Machine-learning estimates, not calculations

Formula; Space group; System; Theory; Result
polar orthorhombic HfO2; -; complex of a single Ca atom replacing Hf and Co at an interstitial site at nearest-neighbour separation; estimated HSE06; neutral complex dissociation energy 6.14 eV
4H-SiC; -; Ge at a site normally held by Si with Mg on the C sublattice as its nearest neighbour; estimated HSE06; binding energy (positive if they attract) (Fermi level at mid-gap) 0.23 eV
wurtzite GaN; -; substitutional sodium on the gallium sublattice beside manganese on the gallium site; surrogate HSE06; neutral complex dissociation energy 1.83 eV
bixbyite In2O3; -; Se on the O sublattice as a nearest neighbour of interstitial Cu; ML-predicted HSE06; complex binding energy, Se_O(0) + Cu_i(+1) → Se_O–Cu_i(+1) 0.42 eV
monoclinic ZrO2; P21/c; complex of a vacancy on the Zr site and the Zr vacancy; ML-estimated HSE06; energy released by the reaction v_Zr(-2) + v_Zr(-1) → v_Zr–v_Zr(-3) 1.4 eV
θ-Al2O3; -; complex of sodium in place of one aluminum atom and tungsten substituting for aluminum; ML-estimated HSE06; stabilization energy of the pair in Na_Al(-2) + W_Al(0) → Na_Al–W_Al(-2) 0.17 eV
HfZrO4; Pc; substitutional Be on the Hf site as a nearest neighbour of the La_Zr substitutional defect, an ordered alloy; ML-HSE06; pair binding energy for a Fermi level at the conduction band's bottom 0.25 eV